Machine-learning estimates, not calculations

We ran surrogate HSE06 on Se at a site normally held by O and a single Y atom replacing Hf side by side in Hf0.5Zr0.5O2 in hafnia's polar orthorhombic form, with Hf and Zr in alternate (001) planes and found that its binding energy when E_F lies at mid-gap is 0.08 eV. We ran surrogate HSE06 on Mg on Al's site next to Se on O's site in α-Al2O3 and found that its reaction energy gain for Mg_Al(-1) + Se_O(+2) → Mg_Al–Se_O(+1) is 1.35 eV.